crystal	symmetry	theory	result
LiSmGeO4	Pnma	ML-DFT-r2SCAN	phonon free energy Fph(1000 K) -231 meV atom⁻¹
YMg3Zr2Ir4	Immm	ML-DFT-r2SCAN	interband imaginary permittivity ε″ at 5 eV 9.0
RhAl2	I4/mmm	ML-DFT-r2SCAN	stiffness matrix element C66 121.2 GPa
IrMoO4	P21/c	ML-r2SCAN+U	DOS at EF 0.226 per eV per atom